NaTa0.5Sb0.5O3/BiAl0.25Sc0.75O3 on LSAT(001) was studied in an ML model of a dielectric-dependent hybrid + spin-orbit coupling (remark: this method failed a lab check), where its ΔE_c (BiAl0.25Sc0.75O3 relative to NaTa0.5Sb0.5O3) equals -0.53 eV.
LaAl0.25Sc0.75O3/La0.5Bi0.5ScO3 on Ba0.5Sr0.5TiO3(001) was studied in an ML model of a dielectric-dependent hybrid + spin-orbit coupling (remark: this method failed a lab check), where its ΔE_c (La0.5Bi0.5ScO3 relative to LaAl0.25Sc0.75O3) equals -1.65 eV.
NaNbO3/CaHfxTi1−xO3 (x = 0.25), pseudomorphic on KTaO3(001) was studied in an ML model of a dielectric-dependent hybrid + spin-orbit coupling (remark: this method failed a lab check), where its ΔE_c (CaHf0.25Ti0.75O3 relative to NaNbO3) equals 0.63 eV.
Within an ML model of a dielectric-dependent hybrid + spin-orbit coupling, PbSn0.5Ti0.5O3/KTaO3 on LaScO3(001) (remark: this method failed a lab check) is found to have a ΔE_c (KTaO3 relative to PbSn0.5Ti0.5O3) of -0.21 eV.